Estimates, from a fitted model

For each compound: ML-estimated thermal expansion coefficient [ppm/°C]; ML-estimated enthalpy of formation [eV/atom]
P0.25As0.75 = 13.5, -0.01
Gd2InSi2 = 13.0, -0.73
PtAu3F11 = 20.9, -1.14
ZnCd2As2 = 15.4, -0.18
C6CoH5Se = 26.6, 0.08
Ba0.53Sr0.47MoO4 = 12.2, -2.67
Na0.94Ti0.16Ni0.84O2 (R-3m) = 13.8, -1.68
Si3O2 (R-3m) = 7.7, -1.37
Tm4Au2O9 = 9.2, -2.77
NbPtF7 = 22.8, -2.44
Pd0.83B0.17 = 11.3, -0.18
Y4N6O21 = 21.1, -1.47
Pm2Se3 (Im-3m) = 13.1, -2.12
Ti3Sn0.18Ge0.82C2 = 8.6, -0.90
Cd2Ge = 18.5, 0.01
Mn0.89Zn0.11O = 12.2, -1.97
AgGa5S8 (Fd-3m) = 9.1, -0.83
GaFeSe = 13.0, -0.48
Cu4SiN4 = 10.9, 0.08
Y2.93Sr0.07GaO6 = 10.3, -3.54
Na0.99Fe0.43Ni0.57O2 = 11.2, -1.64
LaDyO3 = 9.3, -3.83
LaCrSb2 = 13.4, -0.75
Ca0.34Ni0.66 = 14.9, -0.20
KBeP = 18.9, -0.58
Zn1.1F0.9 = 19.5, -1.73
Y2Nb = 9.4, 0.00
Hf2NiAs8 = 10.7, -0.55
Zn2S0.1828Se0.7312 = 18.2, -0.48
Li0.2Na0.8 = 59.5, -0.01
Ti2CSe = 10.5, -1.21
CuAgO = 1.9, -0.40